Estimated by a model fitted to DFT

* cubic Y2O3 in Ia-3, Zn on Y's site next to a vacancy of O: surrogate HSE (remark: shallow levels aren't counted) transition level above valence band (+1/0) 3.68 eV
* rutile stannic oxide, Cl-H pair (Cl_i–H_i): ML-predicted HSE binding energy (positive if they attract) (Cl_i(+1) + H_i(+1) → Cl_i–H_i(+2)) -0.04 eV